Estimates, from a fitted model

Columns: ML-estimated modulus of compression [GPa]; ML-estimated formation enthalpy [eV/at.]
Ti7Co = 110 -0.09
LaCa4B5O13 = 100 -3.20
Ti4Mn3CaO12 = 200 -2.98
Er4Fe0.67Ga11.98Sb0.02 = 90 -0.52
NdBi0.06Tl2.94 = 51 -0.42
Eu4Sb2O = 49 -1.78
AuTa2C = 250 -0.43
NbPO4 = 60 -2.65
CaI7O12 = 40 -0.72
RbGe13 = 53 -0.01
Cr5Ce2Sr2 = 41 0.10
NiVS = 130 -0.72
Zr2Co10Dy = 160 -0.26
Bi2Sc4O9 [Pbam, No. 55] = 120 -2.96
LaCu0.32Ga0.68O3 = 160 -2.84
Rh0.95Mn0.045Mg0.004Cd0.001CO3 = 130 -1.23
Rb0.9K0.1I = 11 -1.70
FeSb (iron monoantimonide) = 80 -0.08
Eu0.96Tb0.04Cl3 = 35 -2.45
FeSO3·H2O [P2_12_12_1, No. 19] = 38 -1.30
La4Co3.85Ni0.15Bi = 51 -0.34
Al0.25Ni0.75B2 = 220 -0.19
LiBi(SO4)2 = 49 -1.63
Cd5Hg4Te9 = 40 -0.34
Fe0.2Co0.8As = 150 -0.29
Gd0.1Y0.9Zn3B0.32 = 80 -0.41
Mg3Cr5Pb4O22 = 56 -1.89
BaMn0.4Ru0.6O3 = 120 -2.28
Mg0.95Fe0.05O = 170 -3.02
Rh2Se3 = 120 -0.46
Ga2SrGd2Se7 = 50 -1.59
AsIr = 200 -0.33